| compound | symmetry | theory | hole effective mass [m_e] |
|---|---|---|---|
| monoclinic SnYCsS3 | P21/m | ML-r2SCAN+rVV10 | 1.03 |
| hexagonal HgNa6Se4 | P63mc | ML-r2SCAN+rVV10 | 1.60 |
| triclinic TaGd2BaKH7F7 | P-1 | ML-r2SCAN | 4.4 |
| monoclinic Mo3Ag2O10 | C2/m | ML-r2SCAN | 4.1 |
| orthorhombic NpCuNaTe3 | Cmcm | ML-r2SCAN | 1.30 |
| U2Tl4Se3S3O2 | Immm | ML-r2SCAN+rVV10 | 0.85 |
| orthorhombic CoY2SbO8 | Cmmm | ML-r2SCAN+U | 2.57 |
| trigonal Zn2UAc6Ba2Si2S20 | P3 | ML-r2SCAN | 4.0 |
| rhombohedral NiMn3RaO6 | R3 | ML-r2SCAN+U | 3.9 |
| rhombohedral UHS2 | R3m | ML-r2SCAN+rVV10 | 6.0 |
| monoclinic Na4CoGeIrO7 | C2/c | ML-r2SCAN | 6.4 |
| hexagonal LaY2O4HSe | P-6 | ML-r2SCAN+rVV10 | 1.34 |
| B3Sb2Te2HO15 | P-1 | ML-r2SCAN | 6.5 |
| monoclinic (CH4)2S5 | P21/c | ML-r2SCAN+rVV10 | 4.4 |
| rhombohedral Ag2Tl3Li4Na2RbF18 | R3 | ML-r2SCAN | 26.4 |
| monoclinic URb2IBr5 | Cc | ML-r2SCAN+U+rVV10 | 10.7 |
| tetragonal ZnKRb2Cl5 | I4/mcm | ML-r2SCAN+rVV10 | 3.6 |
| orthorhombic La2CaBr8 | Immm | ML-r2SCAN | 1.65 |
| triclinic Al6F19 | P1 | ML-r2SCAN | 16.8 |
| Pu2O2BrI | P4mm | ML-r2SCAN+rVV10 | 19.3 |
| Y3AsS6 | Cmc21 | ML-r2SCAN | 1.28 |
| orthorhombic CuIn2CsS4 | Cmcm | ML-r2SCAN+rVV10 | 1.56 |
| SrCuHg2F8 | P-1 | ML-r2SCAN | 15.3 |
| monoclinic CrH14C13N4O8 | Cc | ML-r2SCAN+rVV10 | 23.9 |